crystal; functional; remark; Young modulus [GPa]
glassy Hf45Zn14Ge26S15; ML-r2SCAN+rVV10; a learned potential made the glass; 108
amorphous Zn62B35Sr3 oxide; ML-r2SCAN+rVV10; a learned potential made the glass; 75
glassy (In2O3)0.471(GeO2)0.294(WO3)0.235; ML-r2SCAN+rVV10; a learned potential made the glass; 87
glassy (Ta2O5)0.325(ZnO)0.411(SiO2)0.265; ML-r2SCAN+rVV10; a learned potential made the glass; 85
amorphous Sn87Al13 oxide; ML-r2SCAN+rVV10; a learned potential made the glass; 134
glassy B44N51H5 (at.%, 2.506 g/cc); ML-r2SCAN+rVV10; a learned potential made the glass; 245
glassy (HfO2)0.63(P2O5)0.233(Ta2O5)0.137; ML-r2SCAN+rVV10; a learned potential made the glass; 85
amorphous Zr81Si10Mg9 oxide; ML-r2SCAN+rVV10; a learned potential made the glass; 132
amorphous Ni48Ir45Ta7; ML-DFT-r2SCAN; "a learned potential made the glass; the modulus is about 15% above a fully relaxed glass's"; 163
melt-quenched amorphous W52Fe25B23; ML-DFT-r2SCAN; "a learned potential made the glass; the modulus is about 15% above a fully relaxed glass's"; 233
amorphous H54C31O8Si7 at 2.218 g/cm³; ML-r2SCAN+rVV10; a learned potential made the glass; 135
glassy (SiO2)0.718(K2O)0.192(P2O5)0.071(B2O3)0.019; ML-r2SCAN+rVV10; a learned potential made the glass; 35.7